Estimates, from a fitted model

# ML-estimated forbidden gap [eV]; ML-estimated polycrystalline shear modulus [GPa]; ML-estimated formation enthalpy [eV/atom]; ML-estimated Debye temperature [K]; ML-estimated bulk modulus [GPa]
HfPS3: 2.09 19.3 -1.17 227 29.5
magnesium zirconate (MgZrO3): 5.97 93 -3.52 624 161
ZnEu2TeO6: 2.61 44.3 -2.47 330 109
Ag2Bi0.96Sc0.04O3: 1.34 20.1 -0.70 206 73
ordered Ba0.5Ca0.5AgP: 1.11 38.0 -0.81 275 58
K0.8Rb1.2FeAs2O7: 2.66 21.3 -1.77 307 43.7
Pr2Bi3P3O15: 3.88 45.3 -2.55 357 94
triclinic CoHg2SeO6 [P-1, triclinic]: 2.53 22.7 -0.85 222 68
Fe0.99Co0.01Cl3: 2.21 10.7 -1.03 210 17.2
K2.78Te0.22As0.6: 1.15 5.9 -0.57 174 12.4
La3BTeO9: 4.03 45.1 -3.02 374 112
GdAg3S3: 1.76 20.0 -0.91 198 61
Bi1.98Mg0.02S3: 1.26 20.1 -0.31 194 37.4
Be0.32Zn0.68O: 4.28 65 -2.20 543 158
Fe2WS5: 1.04 28.3 -0.59 278 48.4
orthorhombic Cd0.9Mn0.1Sb [Pbca, orthorhombic]: 0.36 19.1 -0.10 175 51